Q: What does ML-r2SCAN+rVV10 with HSE06 band edges give for a TaO₂(110) contact to AgLaOS(102) (remark: this method failed a lab check)?
A: The electron barrier is 0.39 eV.

Q: What does ML-r2SCAN+rVV10 with HSE06 band edges give for Im-3m Mo(110) on I41/amd YPO4(110) (remark: this method failed a lab check)?
A: The electron barrier is 2.82 eV.

Q: What does ML-r2SCAN+rVV10 with HSE06 band edges give for a Be(0001) contact to RuGa₂(111), fit 2 (remark: this method failed a lab check)?
A: The electron barrier is 0.78 eV.

Q: What does ML-r2SCAN+rVV10 with HSE06 band edges give for a Hf₂Si(211) contact to Cu₂ZnSiS₄(110) (remark: this method failed a lab check)?
A: The electron barrier is 1.38 eV.